Formula	Symmetry	Case	Functional	Swap energy ΔE_swap for two nearby atoms [eV]
Ga4SnS8	C2/m	one gallium and one tin atom with their lattice sites swapped, charge: 0	ML-DFT (r2SCAN)	0.67